Compound & Theory & Remark & Work of separation W_sep without relaxation [J m-2] \\
\hline
Ta₃Tl on a SiO₂ substrate & ML-r²SCAN & a learned potential made the glass & 0.65 \\
crystalline W₃Ti on an Al₂O₃ substrate & ML-r²SCAN & a learned potential made the glass & 3.02 \\
CSi₃ on an Al₂O₃ substrate & ML-r²SCAN & a learned potential made the glass & 1.90 \\
IrTl on a HfSiO₄ substrate & ML-r²SCAN & a learned potential made the glass & 0.27 \\